Calculated results with some random noise added

Al on Hf's site next to F on O's site in baddeleyite-type HfO2 was studied in approximate HSE06, where its binding energy when E_F lies at mid-gap equals 0.49 eV.